Please note that all values here are machine-learned estimates of the indicated method's results, not actual calculations or measurements. Some random noise has been added.

Using ML-predicted HSE06, we find that the binding energy (neutral pair relative to its separate neutral parts, positive if bound) for Zn at an interstitial site as a nearest neighbour of the Br_O substitutional defect in Sc2O3 (Ia-3) is about -0.7 eV.
The ML-predicted r2SCAN data give the segregation energy (best interface site versus semiconductor bulk, negative values favour pile-up) for the S-on-Si substitution sitting between the MgPd film and the Si(111) surface (remark: an idealized interface) as -1.27 eV.
We report the ML-predicted HSE06 binding energy (separated minus paired, all defects neutral) for La2O3 (P-3m1) with Ag at a site normally held by La sitting right next to the Cr interstitial as 6.02 eV.
Within ML-predicted HSE06, the pair binding energy (neutral charge states, negative if unbound) for a pair of adjacent defects in zircon, ZrSiO4 comprising the Cr interstitial and substitutional Sb on the Si site comes to 1.1 eV.
ML-predicted HSE06 pairing energy (isolated neutral defects minus neutral pair, positive if bound) for Pt substituting for Ge adjacent to a single Al interstitial in SiGe (F-43m): 2.35 eV.
The table lists the ML-predicted r2SCAN+rVV10 work of adhesion (energy per area to part the interface into relaxed surfaces, leaving the impurity where the energy is lower) for the CuZn(110)/TaN(001) (rock salt structure) stack with Mg at 10.4 atoms per nm² between the layers (remark: this method has passed no lab check, and failed one on pairs that react) as 2.24 J/m2.
Within the ML-predicted r2SCAN approximation, the segregation energy (final minus initial energy as the dopant leaves the semiconductor interior for the best interface site) for Mo3Ge on Ge(001) with an extra Cr atom between lattice sites at the interface (remark: an idealized interface) takes the value -3.3 eV.
Within ML-predicted HSE06, the defect-pair binding energy for a complex of P occupying one O site and one Nb atom in place of a host La atom at nearest-neighbour separation in rhombohedral LaAlO3 (remark: all defects neutral) comes to about 5.3 eV.
We report the ML-predicted HSE06 binding energy of the added interstitial for silicon containing an interstitial W atom attached to the dopant-decorated vacancy C2V (remark: all defects neutral) as about 3.9 eV.
This section concerns one W atom in an interstitial position held at the S2V complex in silicon (remark: all defects neutral), whose interstitial trapping energy in ML-predicted HSE06 is 2.3 eV.
The ML-predicted r2SCAN data give the best-site segregation energy for Al on Ge(111) with S at an interstitial site at the interface (remark: an idealized interface) as -1.9 eV.
Question: For the 1NN complex of interstitial Fe with P occupying one As site in zinc-blende AlAs, what is the neutral complex binding energy in ML-predicted HSE06? Answer: 0.5 eV.
Within the ML-predicted r2SCAN approximation, the segregation energy (minimum dopant energy over interface sites minus its energy within the semiconductor) for one vanadium atom in an interstitial position located at the SiGe(001)/Sr5Si3 boundary (remark: an idealized interface) takes the value -1.1 eV.
Question: For an extra Au atom on the monolayer as a nearest neighbour of a single Zn adatom in monolayer WSe2, what is the neutral-pair binding energy (positive when the pair is more stable than its separate neutral parts) in ML-predicted HSE06? Answer: about 2.4 eV.
Checked the ML-predicted HSE06 binding energy (neutral pair relative to its separate neutral parts, positive if bound) for the first-neighbour pair formed by interstitial Cr and Co on the Ga sublattice in zinc-blende GaSb and got about 1.94 eV.
The predicted neutral complex binding energy for the Ag_i defect with substitutional H on the Te site as its nearest neighbour in CdTe (F-43m), using ML-predicted HSE06, is 0.8 eV.
In this work, the separation energy per unit area (after relaxation, impurity kept on the side that minimizes the energy) for the RuAl(110)-on-In2O3(110) (bixbyite structure) interface carrying 6.9e14 Cl atoms per square centimetre (remark: not checked against measurements) at the ML-predicted r2SCAN level is 0.28 J/m2.
